Learned estimates of DFT results for possibly hypothetical materials (not simulated directly).

Calculations on ErCuW<sub>2</sub>O<sub>8</sub> [P2/c] with ML-r2SCAN yield an ion-clamped dielectric constant (r²SCAN) of 6.1.
With ML-r2SCAN+U, we obtain for AsP3S4O22 [R32] a high-frequency dielectric constant of 2.7.
Calculations on NaCeTi<sub>2</sub>Ru<sub>2</sub>O<sub>10</sub> [P-1] with ML-r2SCAN+U and HSE06 yield a high-frequency dielectric constant of 7.3.
Calculations on CsFeH<sub>3</sub> [Pm-3m] with ML-HSE06 yield a high-frequency dielectric constant of 4.3.